Formula; Space group; Method; Remark; Result
interface of InGaP (In fraction 0.5) with Al0.75Ga0.25As0.625P0.375, (001) orientation, at the in-plane lattice constant of GaAs; -; ML-HSE06 with spin–orbit coupling; this method failed a lab check; hole barrier from the first layer into the second 0.06 eV
amorphous SiO2–HfO2 dielectric stack incorporating a layer of Gd–Li–O with cation fractions of 75% Gd and 25% Li; -; ML-r2SCAN; "a learned potential made the glass; this method failed a lab check; the HfO2 is largely crystalline"; threshold shift -0.616 V
Fm-3m Ir(111) on P-3m1 La2O2Se(0001); -; ML-r2SCAN+rVV10; this method failed a lab check; work of separation 1.48 J/m²
C17H13ClFNO3; P-1; ML-r2SCAN+rVV10; -; formation energy -0.22 eV per atom